Machine-learning estimates, not calculations

Task: estimate the surrogate r2SCAN+rVV10 result for TiO$_2$ (100) [P4$_2$/mnm] on a Rb$_2$HgO$_2$ (110) substrate.
Answer: work of separation 0.37 J/m²

Task: estimate the surrogate r2SCAN+rVV10 result for TaN (11$\bar{2}$0) [P$\bar{6}$2m] on a Te (10$\bar{1}$0) substrate (remark: this method failed a lab check: work of separation).
Answer: work of separation 0.41 J/m²

Q: What does surrogate r2SCAN+rVV10 give for TiSe (10$\bar{1}$0) on a Ni$_3$Si (110) substrate?
A: The work of separation is 2.9 J/m².

Q: What does surrogate r2SCAN+rVV10 give for rhombohedral BaTiO$_3$ (11$\bar{2}$0) on a Cu$_3$TaS$_4$ (110) substrate?
A: The work of separation is 1.04 J/m².

Q: What does surrogate r2SCAN+rVV10 give for IrSi (011) on a CoAl (100) substrate?
A: The work of separation is 4.64 J/m².

Task: estimate the surrogate r2SCAN+rVV10 result for Ta$_2$Se$_3$ (10$\bar{1}$) on a TaRuSb (110) substrate (remark: this method failed a lab check: work of separation).
Answer: work of separation 1.15 J/m²

Task: estimate the surrogate r2SCAN+rVV10 result for TaRu (110) on a HfRu (100) substrate.
Answer: work of separation 5.47 J/m²

Q: What does surrogate r2SCAN+rVV10 give for AlP (100) on a MgTe (11$\bar{2}$0) substrate?
A: The work of separation is 1.07 J/m².

Q: What does surrogate r2SCAN+rVV10 give for PdAs$_2$ (111) on a VNi$_3$ (112) substrate?
A: The work of separation is 3.2 J/m².

Q: What does surrogate r2SCAN+rVV10 give for Ir (111) on a CoSi$_2$ (110) substrate?
A: The work of separation is 4.8 J/m².

Task: estimate the surrogate r2SCAN+rVV10 result for Pm-3m LaPd3(111) on R-3m Ti8C5(01-15).
Answer: work of separation 3.18 J/m²

Task: estimate the surrogate r2SCAN+rVV10 result for P63/mmc Cd(0001) on I4/mcm Zr2Ni(101).
Answer: work of separation 2.3 J/m²

Q: What does surrogate r2SCAN+rVV10 give for Ca$_3$PN (100) on a RbH (100) substrate?
A: The work of separation is 0.51 J/m².

Task: estimate the surrogate r2SCAN+rVV10 result for Cmcm YGe3(010) on Pm-3m NbIr3(111).
Answer: work of separation 3.99 J/m²

Task: estimate the surrogate r2SCAN+rVV10 result for the interface between CoAl (110) and ZrO$_2$ (110) (polar orthorhombic hafnia type) (remark: this method failed a lab check: a work of adhesion's change between two substrates).
Answer: work of separation 1.8 J/m²

Task: estimate the surrogate r2SCAN+rVV10 result for CuAl (11$\bar{2}$) on a Dy (10$\bar{1}$1) substrate.
Answer: work of separation 2.77 J/m²

Q: What does surrogate r2SCAN+rVV10 give for Fm-3m Cu(100) on I4/mmm Hf3Te2(001)?
A: The work of separation is 1.06 J/m².

Q: What does surrogate r2SCAN+rVV10 give for Pm-3m Ni3Ge(111) on P63/mmc Mg(0001)?
A: The work of separation is 2.45 J/m².

Q: What does surrogate r2SCAN+rVV10 give for ScPdSb (100) on a CaS (100) substrate?
A: The work of separation is 0.73 J/m².

Q: What does surrogate r2SCAN+rVV10 give for the interface between TiAl (101) and orthorhombic perovskite-structured LaScO$_3$ (001) (remark: this method failed a lab check: a work of adhesion's change between two substrates)?
A: The work of separation is 1.73 J/m².

Task: estimate the surrogate r2SCAN+rVV10 result for MoN (10$\bar{1}$1) on a Zr$_5$Te$_4$ (100) substrate.
Answer: work of separation 1.35 J/m²

Q: What does surrogate r2SCAN+rVV10 give for YH$_2$ (110) on a ScGe (010) substrate?
A: The work of separation is 1.77 J/m².

Task: estimate the surrogate r2SCAN+rVV10 result for Cu (100) on a CsS (010) substrate (remark: this method failed a lab check: work of separation).
Answer: work of separation 0.98 J/m²

Task: estimate the surrogate r2SCAN+rVV10 result for the interface between Sb (0001) and wolframite-structured InTaO$_4$ (010) (remark: this method failed a lab check: a work of adhesion's change between two substrates).
Answer: work of separation 0.47 J/m²